Machine-learning estimates (not simulated directly).

ML-r²SCAN predicts that tetragonal intermetallic Nb2Ir9Al (space group P4/mmm) has an Im ε_inter at ħω = 1 eV of 37.5.
ML-r²SCAN gives orthorhombic intermetallic Ag2Pt (space group Immm) an elastic stiffness constant C33 of 200 GPa.